{"compound": "La3In2", "space_group": "R-3c", "method": "ML-r2SCAN meta-GGA", "T_Debye [K]": 166}
{"compound": "HfTe5", "space_group": "Cm", "method": "ML-r²SCAN+rVV10", "T_Debye [K]": 155}
{"compound": "Ag4Cd3Zn", "space_group": "P4/mmm", "method": "ML-r2SCAN meta-GGA", "T_Debye [K]": 192}
{"compound": "CrPt8", "space_group": "I4/mmm", "method": "ML-r2SCAN meta-GGA", "T_Debye [K]": 270}
{"compound": "SrMnRhAs2", "space_group": "I-4m2", "method": "ML-r2SCAN meta-GGA", "T_Debye [K]": 250}
{"compound": "Ti4Ta3Bi", "space_group": "Im-3m", "method": "ML-r2SCAN meta-GGA", "T_Debye [K]": 264}
{"compound": "Ra2YbBiO6", "space_group": "Fm-3m", "method": "ML-r2SCAN meta-GGA", "T_Debye [K]": 367}
{"compound": "Y3ScO6", "space_group": "Cmc2_1", "method": "ML-r2SCAN meta-GGA", "T_Debye [K]": 503}
{"compound": "Li2VO(P2O7)", "space_group": "Pnma", "method": "ML-r²SCAN+U", "T_Debye [K]": 586}
{"compound": "Sr3Pd2Sn4", "space_group": "C2/m", "method": "ML-r2SCAN meta-GGA", "T_Debye [K]": 220}
{"compound": "CaSb4", "space_group": "P2_1/c", "method": "ML-r2SCAN meta-GGA", "T_Debye [K]": 176}
{"compound": "Ti3N4", "space_group": "P-3m1", "method": "ML-r2SCAN meta-GGA", "T_Debye [K]": 720}
{"compound": "CuInHfTe3", "space_group": "Pnma", "method": "ML-r2SCAN meta-GGA", "T_Debye [K]": 179}
{"compound": "Cu4Au3Zr", "space_group": "Immm", "method": "ML-r2SCAN meta-GGA", "T_Debye [K]": 246}
{"compound": "SiGe2P4", "space_group": "P-3m1", "method": "ML-r2SCAN meta-GGA", "T_Debye [K]": 371}
{"compound": "RhPt6Sn", "space_group": "P4/mmm", "method": "ML-r2SCAN meta-GGA", "T_Debye [K]": 243}
{"compound": "CaNi8Rh", "space_group": "C2", "method": "ML-r2SCAN meta-GGA", "T_Debye [K]": 432}
{"compound": "CrGe3", "space_group": "I4/mmm", "method": "ML-r2SCAN meta-GGA", "T_Debye [K]": 389}
{"compound": "La3NiCu8", "space_group": "R3m", "method": "ML-r2SCAN meta-GGA", "T_Debye [K]": 220}
{"compound": "Hf3Ti3Fe8Ir2", "space_group": "Pmm2", "method": "ML-r2SCAN meta-GGA", "T_Debye [K]": 366}
{"compound": "CaSi64Ag2Sn3Ir", "space_group": "P-6m2", "method": "ML-r2SCAN meta-GGA", "T_Debye [K]": 499}
{"compound": "Y3Sc5Zn4Te26", "space_group": "Pm", "method": "ML-r²SCAN+rVV10", "T_Debye [K]": 200}
{"compound": "Sc5Al", "space_group": "P2_1/m", "method": "ML-r2SCAN meta-GGA", "T_Debye [K]": 410}
{"compound": "LaAgSn2", "space_group": "P2_1/m", "method": "ML-r2SCAN meta-GGA", "T_Debye [K]": 218}